Estimates for ideal, clean interfaces

We ran ML-predicted r2SCAN+rVV10 on P-3m1 ZrTe2(0001) on P-1 Bi4O7(010) (remark: this method failed a lab check: work of separation) and found that its work per unit area to separate the interface into two free surfaces is 0.26 J/m^2. We ran ML-predicted r2SCAN+rVV10 on CuZn(110) on CaO(110) (rock salt structure) (remark: this method failed a lab check: a work of adhesion's change between two substrates) and found that its reversible work per unit area to separate the interface into two free surfaces is 1.41 J/m^2. We ran ML-predicted r2SCAN+rVV10 on hexagonal YCu5(10-10) grown on hexagonal TiSe(10-10) and found that its work per unit area to separate the interface into two free surfaces is 1.68 J/m^2. We ran ML-predicted r2SCAN+rVV10 on F-43m AlP(100) on I4/mmm Sr4As2O(001) and found that its work per unit area to separate the interface into two free surfaces is 1.44 J/m^2. When cubic GaP(100) grown on orthorhombic antiperovskite Ba3GeO(010) is calculated with ML-predicted r2SCAN+rVV10, the work per unit area to separate the interface into two free surfaces is 1.36 J/m^2. When anti-ThCr2Si2-type Gd2BiO2(001) grown on cubic ZrB12(111) is calculated with ML-predicted r2SCAN+rVV10, the work per unit area to separate the interface into two free surfaces is 3.88 J/m^2. When hexagonal Ru(10-11) grown on hexagonal Nb5N6(0001) is calculated with ML-predicted r2SCAN+rVV10, the work per unit area to separate the interface into two free surfaces is 2.84 J/m^2. We ran ML-predicted r2SCAN+rVV10 on tetragonal Ag2BaGeS4(100) grown on wurtzite-stannite Cu2MgSiSe4(010) and found that its work per unit area to separate the interface into two free surfaces is 0.44 J/m^2.